Within ML-r2SCAN+rVV10, NaPmI<sub>3</sub>Cl (space group I4/m) is found to have a heat of formation of -1.8 eV per atom.
Si<sub>3</sub>P<sub>2</sub>H<sub>6</sub> (space group I2<sub>1</sub>3) was studied in ML-DFT-r2SCAN, where its CBM effective mass equals 1.3 m0.
Within ML-DFT-r2SCAN, V<sub>5</sub>Cr<sub>6</sub>Si<sub>3</sub>As<sub>3</sub>C<sub>4</sub> (space group Pm) is found to have a heat of formation of -0.4 eV per atom.
A (011) slab of RuLa<sub>3</sub> (space group Pmma) was studied in ML-DFT-r2SCAN, where its E<sub>vac</sub> − E<sub>F</sub> equals 2.6 eV.
Within ML-DFT-r2SCAN, KCdInSb<sub>2</sub> (space group Pnma) is found to have a predicted bandgap energy of 0.1 eV.
amorphous Ta62Ge29P6Ti3 oxide was studied in ML-r2SCAN+rVV10 (remark: a learned potential made the glass), where its mass density (ρ) equals 6.1 g/cm3.
Within ML-DFT-HSE06, a N-on-S substitution in Ag<sub>2</sub>SnGeS<sub>4</sub> (space group Pmn2<sub>1</sub>) (remark: further charges may be stable) is found to have an acceptor ionization energy (0/1-) of 0.3 eV.
Within ML-r2SCAN+rVV10 with HSE06 band edges, Pt(111) on KCl(001) (rock salt structure) is found to have a Φ<sub>Bn</sub> of 3.7 eV.